Estimated by a model fitted to DFT

Q: What does surrogate HSE06 hybrid DFT give for $\mathrm{Cl_{i}}$–$\mathrm{H_{i}}$ in 4H-silicon carbide (remark: shallow levels aren't counted)?
A: The (0/-2) defect level above the top of the valence band is 3.09 eV.

Task: estimate the estimated HSE06 hybrid DFT result for $\mathrm{Be_{Al}}$–$\mathrm{N_{i}}$ in sapphire (alumina) (remark: shallow levels aren't counted).
Answer: (+2/+1) defect level above the top of the valence band 1.18 eV

Q: What does surrogate HSE06 hybrid DFT give for Sc on Ga's site next to interstitial Cu in wurtzite GaN (P63mc) (remark: shallow levels aren't counted)?
A: The (+2/+1) defect level above the top of the valence band is 0.62 eV.

Q: What does ML-estimated HSE06 hybrid DFT give for S on O's site next to W on Ge's site in rutile GeO2 (P42/mnm) (remark: shallow levels aren't counted)?
A: The (+4/+2) defect level above the top of the valence band is 0.25 eV.

Q: What does ML-predicted HSE06 hybrid DFT give for S on Ge's site next to interstitial K in diamond-cubic Ge (Fd-3m) (remark: shallow levels aren't counted)?
A: The (+1/0) defect level above the top of the valence band is 0.74 eV.

Q: What does ML-HSE06 hybrid DFT give for Ti on Zr's site next to interstitial Mn in monoclinic ZrO2 (P21/c) (remark: shallow levels aren't counted)?
A: The acceptor ionization energy (0/-1) is 3.84 eV.

Q: What does ML-predicted HSE06 hybrid DFT give for $\mathrm{V_{O}}$–$\mathrm{Cu_{i}}$ in quartz (silica) (P3$_{2}$21) (remark: shallow levels aren't counted)?
A: The (+3/+1) defect level above the top of the valence band is 1.3 eV.

Task: estimate the ML-HSE06 hybrid DFT result for interstitial C next to interstitial Mn in C (Fd-3m) (remark: shallow levels aren't counted).
Answer: (+1/0) defect level above the top of the valence band 3.15 eV

Task: estimate the ML-estimated HSE06 hybrid DFT result for $\mathrm{Sc_{La}}$–$\mathrm{Si_{La}}$ in hexagonal lanthanum oxide (P$\bar{3}$m1) (remark: shallow levels aren't counted).
Answer: (+1/-1) defect level above the top of the valence band 4.71 eV

Q: What does ML-estimated HSE06 hybrid DFT give for Mg on Al's site next to Na on La's site in rhombohedral LaAlO3 (R-3c) (remark: shallow levels aren't counted)?
A: The (+1/0) defect level above the top of the valence band is 0.3 eV.

Q: What does ML-predicted HSE06 hybrid DFT give for $\mathrm{I_{O}}$–$\mathrm{La_{Hf}}$ in HZO (HfZrO$_{4}$) (Pc) (alloy with ordered site occupancy) (remark: shallow levels aren't counted)?
A: The (+7/+6) defect level above the top of the valence band is 0.13 eV.

Q: What does ML-predicted HSE06 hybrid DFT give for $\mathrm{W_{Ga}}$–$\mathrm{Mn_{i}}$ in IGZO (InGaZnO$_{4}$) (P2/m) (alloy with ordered site occupancy) (remark: shallow levels aren't counted)?
A: The (+3/+2) defect level above the top of the valence band is 2 eV.

Q: What does ML-estimated HSE06 hybrid DFT give for interstitial Li next to interstitial Li in monoclinic HfO2 (P21/c) (remark: shallow levels aren't counted)?
A: The (+2/0) defect level above the top of the valence band is 4.99 eV.

Task: estimate the ML-estimated HSE06 hybrid DFT result for $\mathrm{N_{O}}$–$\mathrm{Cl_{i}}$ in C-type scandium oxide (remark: shallow levels aren't counted).
Answer: acceptor ionization energy (0/-1) 3.85 eV

Task: estimate the estimated HSE06 hybrid DFT result for Li on Ga's site next to interstitial Cr in beta-Ga2O3 (C2/m) (remark: shallow levels aren't counted).
Answer: (+2/+1) defect level above the top of the valence band 1.37 eV

Task: estimate the surrogate HSE06 hybrid DFT result for $\mathrm{O_{N}}$–$\mathrm{P_{N}}$ in beta-silicon nitride (P6$_{3}$/m) (remark: shallow levels aren't counted).
Answer: (+2/+1) defect level above the top of the valence band 0.25 eV